Approximate values: calculated results with some random noise added.

Approximate hybrid DFT (HSE06) predicts the binding energy Eb (neutral defects, > 0 is attractive) for the F–Zr complex (F_O–Zr_In) in bixbyite In2O3 (No. 206) to be 0.1 eV.
Approximate hybrid DFT (HSE06) predicts the binding energy Eb (neutral defects, > 0 is attractive) for Ti on In's site next to interstitial H in bixbyite In2O3 (Ia-3) to be 0.15 eV.
With approximate hybrid DFT (HSE06), the binding energy Eb (neutral defects, > 0 is attractive) for Si on Ga's site next to a vacancy of Ga in wurtzite GaN (P63mc) is about 2.73 eV.
Approximate hybrid DFT (HSE06) predicts the binding energy Eb (neutral defects, > 0 is attractive) for Ga on Zr's site next to Ge on Zr's site in monoclinic ZrO2 (P21/c) to be about 0.4 eV.
The approximate hybrid DFT (HSE06) number for the binding energy Eb (neutral defects, > 0 is attractive) of the Hf–Si complex (Hf_Ga–Si_Ga) in β-Ga2O3 is -0.63 eV.
According to approximate hybrid DFT (HSE06), the binding energy Eb (neutral defects, > 0 is attractive) for Al on Ti's site next to Y on Ti's site in anatase TiO2 (I41/amd) equals 0.4 eV.
Result for the Al–Si complex (Al_Zr–Si_Zr) in monoclinic ZrO2 (No. 14), approximate hybrid DFT (HSE06) level, binding energy Eb (neutral defects, > 0 is attractive): about 0.94 eV.
For the Cl–Sc complex (Cl_O–Sc_Zr) in monoclinic ZrO2, approximate hybrid DFT (HSE06) gives the binding energy Eb (neutral defects, > 0 is attractive) as 4.47 eV.
Next is the Al–Cl complex (Al_Si–Cl_C) in 4H-SiC (No. 186), where approximate hybrid DFT (HSE06) puts the binding energy Eb (neutral defects, > 0 is attractive) at 3.6 eV.
With the approximate hybrid DFT (HSE06) functional, the binding energy Eb (neutral defects, > 0 is attractive) for the Al–Sn complex (Al_C–Sn_C) in C (No. 227) works out to about 0.88 eV.
The binding energy Eb (neutral defects, > 0 is attractive) for the Mg–Sc complex (Mg_Hf–Sc_Hf) in HfZrO4 (No. 7, ordered arrangement of the alloy atoms) (remark: the host may rearrange around Mg_Hf–Sc_Hf(0); the host may rearrange around Mg_Hf(0)), according to approximate hybrid DFT (HSE06), is about 0.9 eV.
For the binding energy Eb (neutral defects, > 0 is attractive) for the Sc–Si complex (Sc_Al–Si_Al) in wurtzite AlN (No. 186), the approximate hybrid DFT (HSE06) value is 0.63 eV.
Using approximate hybrid DFT (HSE06), we find that the binding energy Eb (neutral defects, > 0 is attractive) for the Mo–N complex (Mo_W–N_S) in 2H-WS2 is 0.1 eV.
